These calculated values have been blurred a little, so none is exact

According to approximate DFT-r2SCAN, diffusion of interstitial Ge in zinc-blende gallium(III) phosphide [F-43m, cubic] (q = 0) has a barrier to long-range migration in three dimensions of 0.71 eV.

According to approximate DFT-r2SCAN, B migration by the interstitial mechanism in TaN [P-6m2] (WC-type) has an E_m in the (0 0 1) plane of 0.84 eV.

At the approximate DFT-HSE06 level, diffusion of interstitial H in zinc-blende cadmium telluride [F-43m, cubic] (q = +1) shows a barrier to long-range migration in three dimensions of 0.94 eV.

According to approximate DFT-r2SCAN, La migration by the vacancy mechanism in AlAs [F-43m] (zinc-blende, on Al's site, paired with a vacancy of Al, charge -3) has a barrier to long-range migration in three dimensions of 2.6 eV.

According to approximate DFT-r2SCAN, diffusion of interstitial Ta in tetragonal stannous oxide [P4/nmm, tetragonal] (q = +2, unpaired electrons: 1) (remark: r2SCAN's barrier changed by +0.33 eV from the smaller supercell to the larger, so it may not be converged in the cell's size; In r2SCAN a form with the displaced host atom further from the guest, or the host further rearranged, lies up to 0.5 eV below the lowest compact form) has an E_m in the (0 0 1) plane of 1.42 eV.

According to approximate DFT-r2SCAN, K migration by the interstitial mechanism in Si2N2O [Cmc21] (orthorhombic, charge +1) has a migration barrier along [0 0 1] of 0.19 eV.

According to approximate DFT-r2SCAN, diffusion of interstitial S in zinc-blende gallium(III) arsenide [F-43m, cubic] (q = 0) has a barrier to long-range migration in three dimensions of 0.86 eV.

At the approximate DFT-r2SCAN level, Mn migration by the vacancy mechanism in TiN [Fm-3m] (rock-salt, on Ti's site, paired with a vacancy of Ti) shows a barrier to long-range migration in three dimensions of 3.53 eV.

At the approximate DFT-r2SCAN level, diffusion of interstitial F in zinc-blende gallium antimonide [F-43m, cubic] (q = -1) shows a barrier to long-range migration in three dimensions of 0.58 eV.

At the approximate DFT-r2SCAN level, V(O)-mediated F(O) diffusion in wurtzite beryllia [P63mc, hexagonal] (q = +3) (remark: The guest and the vacancy have formal charges of one sign, so they may repel, and be kept together only by the definition) shows an E_m in the (0 0 1) plane of 2.28 eV.

According to approximate DFT-r2SCAN, In migration by the interstitial mechanism in ZrSiO4 [I41/amd] (zircon-type, charge +3) has a migration barrier along [0 0 1] of 0.45 eV.

At the approximate DFT-HSE06 level, diffusion of interstitial Na in cuprite copper(I) oxide [Pn-3m, cubic] (q = +1) shows a barrier to long-range migration in three dimensions of 0.41 eV.